Machine-learning estimates for possibly hypothetical materials (not simulated directly)

Hg4 In8 La2 Mg1 Sn13 (Imm2, orthorhombic)
functional: ML-r2SCAN
unscreened plasma energy of free electrons: 3.54 eV